compound & space group & case & theory & remark & result \\
\hline
Hf2TaN3 & P-3m1 & - & ML-PBEsol & - & estimated bandgap energy 0.0 eV \\
CdH$_{2}$ & I$\bar{4}$2d & temperature: 300 & ML-r²SCAN & - & isotopically pure average lattice thermal conductivity at room temperature (r2SCAN, BTE) 4 W/m-K \\
Pb(001) on orthorhombic perovskite-type LaScO$_{3}$(001) & - & - & ML-r²SCAN+rVV10 & this method failed a lab check & work of interfacial separation per unit area 0.5 J/m2 \\
TaCuAu9S & P6/mmm & - & ML-r²SCAN & - & resistivity ρ at 300 K 34 μΩ-cm \\
CrAg$_{2}$Mo$_{3}$S$_{4}$O$_{9}$ & P2$_{1}$2$_{1}$2$_{1}$ & - & ML-r²SCAN & - & estimated bandgap energy 1.0 eV \\
ZnTe (zinc telluride) & Fm$\bar{3}$m & (3 3 1) surface & ML-r²SCAN+rVV10 & - & work function Φ 5.2 eV \\
Tl2SiTe3 & Pnma & - & ML-HSE06 & - & estimated bandgap energy 1.0 eV \\
KNaAuBi & P2$_{1}$/m & - & ML-r²SCAN+rVV10 & - & bulk modulus B 22 GPa \\
amorphous 82.4CaO·17.6In$_{2}$O$_{3}$ & - & - & ML-r²SCAN & a learned potential made the glass & total dielectric constant (electronic + ionic) 14 \\
Ru(0001) on B-terminated aluminium diboride-type ScB$_{2}$(11$\bar{2}$1) & - & - & ML-r²SCAN+rVV10 & this method failed a lab check & work of interfacial separation per unit area 5.1 J/m2 \\
CdSe(10$\bar{1}$0) with a VSi$_{2}$ overlayer & - & - & ML-r²SCAN with HSE06 band edges & this method failed a lab check & barrier height Φ$_{Bn}$ -0.1 eV \\
Ba3HfNb4O15 & P4bm & (101) surface, from the bulk band edges & ML-HSE06 & - & IP 6.7 eV \\
Mg$_{3}$Sb$_{2}$ (magnesium antimonide) & C2/m & (0 0 1) surface & ML-r²SCAN+rVV10 & - & IP 4.3 eV \\
(2 0 1)-oriented Ti$_{4}$Fe$_{5}$Zn surface & P4/mmm & - & ML-r²SCAN & - & γ$_{surf}$ 2.3 J/m2 \\
NAc$_{4}$PtO$_{8}$ & P2$_{1}$ & - & ML-r²SCAN & - & estimated bandgap energy 0.8 eV \\
Ni$_{7}$Zn$_{2}$Al$_{3}$ & Fmmm & - & ML-r²SCAN & - & estimated bandgap energy 0.0 eV \\